Surrogate-model predictions

Task: estimate the ML-HSE06 result for Cr interstitial migration in garnet Y$_3$Al$_5$O$_{12}$ (+2 charge state).
Answer: migration barrier 0.9 eV

Q: What does ML-predicted r2SCAN give for Ge interstitial migration in zircon-type ZrSiO$_4$ (+2 charge state)?
A: The migration barrier is 0.65 eV.